Machine-learning estimates (not first-principles results).

When cubic Sm3AlC [Pm-3m] is calculated with ML-DFT (r2SCAN), the electrical resistivity at 300 K is 98 uOhm cm. When hexagonal HfZr2SiGe2 [P-62m] is calculated with ML-PBEsol + SOC, the electrical resistivity at 300 K is 33 uOhm cm. When tetragonal LiSrB2 [I4/mmm] is calculated with ML-DFT (r2SCAN), the electrical resistivity at 300 K is 20 uOhm cm. When orthorhombic SrGe [Cmcm] is calculated with ML-DFT (r2SCAN), the electrical resistivity at 300 K is 42 uOhm cm. We ran ML-DFT (r2SCAN) on Ti2Co3Pt3 [Amm2] and found that its electrical resistivity at 300 K is 26 uOhm cm. When tetragonal NdNi2Sb2 [P4/nmm] is calculated with ML-DFT (r2SCAN), the electrical resistivity at 300 K is 28 uOhm cm. We ran ML-DFT (r2SCAN) on orthorhombic RuB [Immm] and found that its electrical resistivity at 300 K is 8 uOhm cm. When rhombohedral Hf3B2C2 [R-3m] is calculated with ML-DFT (r2SCAN), the electrical resistivity at 300 K is 11 uOhm cm. When hexagonal ScAgIn [P-6m2] is calculated with ML-DFT (r2SCAN), the electrical resistivity at 300 K is 27 uOhm cm. When Ti6NbMn2 [P1] is calculated with ML-DFT (r2SCAN), the electrical resistivity at 300 K is 108 uOhm cm. When orthorhombic Mg8Ga40FeCu7 [Ama2] is calculated with ML-DFT (r2SCAN), the electrical resistivity at 300 K is 41 uOhm cm. When MgTi4N5 [I4/m] is calculated with ML-DFT-PBEsol, the electrical resistivity at 300 K is 20 uOhm cm. When orthorhombic Ti5Ta5Si6 [Amm2] is calculated with ML-DFT (r2SCAN), the electrical resistivity at 300 K is 69 uOhm cm. We ran ML-PBEsol + SOC on orthorhombic YbEuRh4Au2 [Cmcm] and found that its electrical resistivity at 300 K is 50 uOhm cm. When tetragonal Nb2MoRh2 [P4mm] is calculated with ML-DFT (r2SCAN), the electrical resistivity at 300 K is 27 uOhm cm. When monoclinic Ti4Mn3Ga [Cc] is calculated with ML-DFT (r2SCAN), the electrical resistivity at 300 K is 89 uOhm cm. We ran ML-PBEsol + SOC on tetragonal Cu2Te [P4/nmm] and found that its electrical resistivity at 300 K is 26 uOhm cm. We ran ML-DFT (r2SCAN) on orthorhombic Zr3Ga5 [Cmcm] and found that its electrical resistivity at 300 K is 40 uOhm cm. When Ba3In4Bi2Pd2Pt4 [Pm] is calculated with ML-DFT (r2SCAN), the electrical resistivity at 300 K is 44 uOhm cm. We ran ML-DFT-PBEsol on Y4BiSb2As [P2/m] and found that its electrical resistivity at 300 K is 26 uOhm cm. We ran ML-DFT (r2SCAN) on tetragonal YCo4Al8 [I4/mmm] and found that its electrical resistivity at 300 K is 23 uOhm cm. When Mn6Al3V8Zn2Ga [P4/mmm] is calculated with ML-PBEsol + SOC, the electrical resistivity at 300 K is 67 uOhm cm. We ran ML-PBEsol + SOC on tetragonal LaFeSiN [P4/nmm] and found that its electrical resistivity at 300 K is 48 uOhm cm. We ran ML-DFT (r2SCAN) on tetragonal WGa2 [P4/mmm] and found that its electrical resistivity at 300 K is 22 uOhm cm. We ran ML-DFT (r2SCAN) on orthorhombic ordered Zr0.5Ti0.5Ta2N3 [Pmc21] and found that its electrical resistivity at 300 K is 38 uOhm cm. When cubic SnPb2 [Fm-3m] is calculated with ML-DFT (r2SCAN), the electrical resistivity at 300 K is 28 uOhm cm. When tetragonal CaPt2As4 [I4/mmm] is calculated with ML-DFT (r2SCAN), the electrical resistivity at 300 K is 69 uOhm cm. When orthorhombic K2YAl2B7 [Amm2] is calculated with ML-DFT (r2SCAN), the electrical resistivity at 300 K is 18 uOhm cm. We ran ML-DFT (r2SCAN) on monoclinic Hf5TiAu6 [C2/m] and found that its electrical resistivity at 300 K is 47 uOhm cm. When orthorhombic Hf6InSi8Pt3 [Imm2] is calculated with ML-DFT (r2SCAN), the electrical resistivity at 300 K is 56 uOhm cm. We ran ML-DFT-PBEsol on RuOsSb [F-43m] and found that its electrical resistivity at 300 K is 24 uOhm cm. We ran ML-DFT (r2SCAN) on tetragonal Zr5Te4 [I4/m] and found that its electrical resistivity at 300 K is 82 uOhm cm.